None of the values below was calculated or measured; each is a machine-learned estimate of what the named method would yield. Some random noise has been added.

Estimated interfacial dopant segregation energy for interstitial Au at an interface site in the NiGe/SiGe(001) stack (remark: an idealized interface) (ML-r2SCAN): -2.2 eV.
For one Ga atom in place of a host Si atom at the interface of Si(110) with an overlayer of VSi2 (remark: an idealized interface), ML-r2SCAN gives the dopant segregation energy as about -0.79 eV.
Question: For substitutional Sb at the Si(111) face beneath a layer of Yb (remark: an idealized interface), what is the interface segregation energy in ML-r2SCAN? Answer: -0.7 eV.
For ZrGe2 on Ge(110) with a single Sc interstitial at the interface (remark: an idealized interface), ML-r2SCAN gives the segregation energy per dopant atom as -1.96 eV.
Property: segregation energy (dopant energy at the best interface site minus that inside the semiconductor); system: Ni3Ge (Cu3Au type) on Si(110) with interstitial W at the interface (remark: an idealized interface); ML-r2SCAN value: -2.5 eV.
Going by ML-r2SCAN, the energy of segregation (dopant at the optimal interface site minus dopant in the semiconductor) for As substituting for Ge at the boundary between Ge(001) and a film of NiGa (CsCl type) (remark: an idealized interface) should be -1.31 eV.
For the Be/Ge(111) interface with the P_Ge substitutional defect (remark: an idealized interface), we find the ML-r2SCAN segregation energy per dopant atom to be about -1.41 eV.
For reference, the ML-r2SCAN interfacial segregation energy for Na at an interstitial site at the junction of Mo3Ge and Ge(001) (remark: an idealized interface) is -1.64 eV.
Using ML-r2SCAN, we find that the dopant segregation energy (positive if the dopant prefers the semiconductor interior to every interface site) for Mo at an interstitial site where Ti3Sb meets Si(001) (remark: an idealized interface) is about -2.46 eV.
When the S-on-Si substitution located at the Si(111)/Zr2Si (relaxed from COD 2310931) boundary (remark: an idealized interface) is treated with ML-r2SCAN, the interfacial segregation energy (energy at the preferred interface site, taking the semiconductor interior as zero) is about -2.2 eV.
ML-r2SCAN bulk-to-interface segregation energy for the Cr interstitial at the buried interface of Pd-covered Ge(001) (remark: an idealized interface): about -2.3 eV.
For a system consisting of the Ag interstitial at the plane of contact between Ca and Si(001) (remark: an idealized interface), the ML-r2SCAN energy of segregation (dopant at the optimal interface site minus dopant in the semiconductor) is about -3.1 eV.
Using ML-r2SCAN, we find that the interfacial segregation energy for one Hf atom in an interstitial position sitting between the Ru2Si film and the SiGe(110) surface (remark: an idealized interface) is about -2.2 eV.
In the ML-r2SCAN description of an extra Ta atom between lattice sites placed at the TaGe2-on-Ge(111) interface (remark: an idealized interface), the segregation energy (final minus initial energy as the dopant leaves the semiconductor interior for the best interface site) is -3.7 eV.
Turning to the Ga/SiGe(001) heterointerface hosting As at a site normally held by Si (remark: an idealized interface), the ML-r2SCAN best-site segregation energy amounts to -1.22 eV.
